crystal; symmetry; case; method; remark; result
Rb4S3; P21/c; (11-1) surface, from the bulk band edges; ML-DFT-HSE06; -; ionisation energy 3.15 eV
NiAl(110)/Y2SiO5(001); -; -; ML-r2SCAN+rVV10; this method failed a lab check; interfacial cleavage energy 1.10 J/m^2
NaNbxSb1−xO3 (x = 0.75)/La0.5Bi0.5Ga0.25Sc0.75O3 heterostructure, pseudomorphic on LaYO3(001); -; -; an ML model of a dielectric-dependent hybrid + SOC; this method failed a lab check; valence band offset E_v(NaNb0.75Sb0.25O3) − E_v(La0.5Bi0.5Ga0.25Sc0.75O3) -0.31 eV
Ag(111)/NaTaO3(001); -; -; ML-r2SCAN+rVV10; this method failed a lab check; interfacial cleavage energy 0.59 J/m^2
K2UPu2S6; C2/m, No. 12; Pu_S; ML-DD-RSH-CAM; further charges may be stable; (0/-) acceptor level above the valence band 2.40 eV
W; -; isolated Te impurity; ML-DFT-r2SCAN; -; solution energy relative to the elemental solute 3.34 eV
BePd deposited on F-terminated diamond(111); -; -; ML-DFT-r2SCAN; -; areal energy density of the interface -4.46 J/m^2
Ti2InCu; P6_3/mmc, No. 194; interstitial Cu (Cu_i) diffusion, path: the easiest; ML-r2SCAN on a learned potential's paths; -; E_m 0.30 eV
TiNi deposited on Si(111), with interfacial Pt; -; -; ML-DFT-r2SCAN; -; areal energy density of the interface -0.71 J/m^2
C4H12BrP; P6_3mc, No. 186; -; ML-r2SCAN+rVV10; -; effective mass of electrons 0.83 m₀
Hf0.47Si0.19Al0.19Ti0.15O1.9 glass; -; -; ML-r2SCAN with HSE06's shift; "a learned potential made the glass; this method failed a lab check"; estimated Tauc optical gap 4.39 eV
Fe3Rh4Si (10-11); R-3m, No. 166; -; ML-DFT-r2SCAN; -; E_vac − E_F 4.36 eV
Ta4Fe4Si7; I4/mmm, No. 139; -; ML-DFT-r2SCAN; -; intrinsic resistivity at 300 K 85 μΩ·cm
RuY/a-HfSiO4; -; -; ML-DFT-r2SCAN; a learned potential made the glass; unrelaxed work of adhesion 2.21 J/m^2
Sr2CaTeS6; P2_1/c, No. 14; C_i, growth conditions most conducive to defect formation; ML-r2SCAN with HSE06 band edges; further charges may be stable; defect formation energy at mid-gap 2.92 eV
VNi2 deposited on SiGe(001); -; -; ML-DFT-r2SCAN; -; areal energy density of the interface 0.21 J/m^2
La3Mg6Al3Fe2As2O23; Pbam, No. 55; -; ML-r2SCAN+U; -; effective mass of electrons 18.0 m₀
Sc4Ni2Hg5 (21-31); P-6, No. 174; -; ML-DFT-r2SCAN; -; adsorption energy E_ads of O at the r2SCAN level -2.49 eV
(O2)BiF6; P2_12_12_1, No. 19; -; ML-r2SCAN+rVV10; -; modulus of rigidity 10.7 GPa
1L-WSi2N4 in contact with Os(10-10); -; -; ML-r2SCAN+rVV10; -; rigid work of separation 0.55 J/m^2
CuY3O6; R3, No. 146; neutral V_O, under oxygen-rich conditions; ML-DFT-r2SCAN; -; ΔE_f 2.00 eV
Pt2In3; P3m1, No. 156; neutral V_Pt, under platinum-rich conditions; ML-DFT-r2SCAN; -; ΔE_f 0.98 eV
Al2O3; C2/m, No. 12; Mg_Al; ML-DFT-HSE06; further charges may be stable; (0/-) acceptor level above the valence band 0.62 eV
Mg32Mn4BiN3 (0001); P-3m1, No. 164; -; an ML model of the study of adsorption in HSE06+D4 (starting from r2SCAN's structures); -; ΔE_F* (HSE06+D4) -2.05 eV